At the ML-r2SCAN level, Ga1 Si1 Ti2 [P21/m] shows a product of resistivity and electron mean free path along the least favourable axis of 27.4 ×10⁻¹⁶ Ω m². At the ML-r2SCAN level, As2 Be1 O6 [P63/mcm] shows a vibrational contribution to the free energy at 600 K of 15 meV/atom. According to ML-r2SCAN, Ge1 Mn1 Rh4 Sn2 [P4/mmm] has a logarithmic volume derivative of the magnetic moment of 0.35. According to ML-r2SCAN, Li2 Mg2 O9 W2 [P-3c1] has a vibrational contribution to the free energy at 1000 K of -183 meV/atom. At the ML-PBEsol level, B6N5 [C2/m] shows a ρ_calc of 2.24 g/cc. At the ML-r2SCAN level, Al1 Co2 Cu2 Ir1 Tm2 [P-4m2] shows an interband ε_2 at 1.25 eV of 33.4. According to ML-r2SCAN, Mo1 N2 O1 Y1 [P1] has a universal anisotropy of 0.265. According to ML-r2SCAN+rVV10 shifted to the HSE06 gap, ordered Cs0.5Rb0.5CuSe [P21/m] has a direct absorption edge (α = 1 μm⁻¹) of 2.71 eV. At the ML-r2SCAN level, Be5 Hf1 Sc4 [P4/mmm] shows a D(E_F) of 0.72 per eV per atom. According to ML-r2SCAN, neighborite (NaMgF3) has an intensity of the strongest infrared line of 175 km/mol. According to ML-r2SCAN and PBEsol+U, O4 Sb1 Sn1 [Pc] has an ε_ionic of 18.3. At the ML-r2SCAN shifted to the HSE06 gap level, Ca2InVO6 [C2/m] shows a n(0) of 2.27. According to ML-r2SCAN shifted to the HSE06 gap, Ag1 F6 Ga1 Mg1 [P-31c] has an Abbe number (ν_d) of 75. At the ML-r2SCAN level, Cr2 O8 Sn1 [C2] (at 300 K) shows a percentage contribution of tunneling to thermal conductivity of 22.5. According to ML-r2SCAN, Au1 Ba1 In3 [Imma] has a Debye velocity of 1.81 km/s. According to ML-r2SCAN, La1 Mn6 Ni3 Pd4 [R-3m] has an interband ε_2 at 3 eV of 13.5.